Learned estimates of DFT results for materials that may not exist (not simulated directly):

compound  theory  specific interfacial energy [J/m2]
Hf2Ga3 on α-Ga2O3(0001)  ML-r²SCAN  -1.4
InGaP2(110) contacted by SrGe  ML-r²SCAN  -0.3
Si(001) contacted by ErGa3, with Hf segregated at the interface  ML-r²SCAN  0.5
ScIr on ZnO(10-10)  ML-r²SCAN  -1.8
AlGaN2(0001) contacted by TiNi3  ML-r²SCAN  1.7
AlAs(001) contacted by Ta2AlC  ML-r²SCAN  1.1
Hf2Cu on AlN(10-10)  ML-r²SCAN  1.4
Si(111) contacted by Y2Au, with Mg segregated at the interface  ML-r²SCAN  -0.2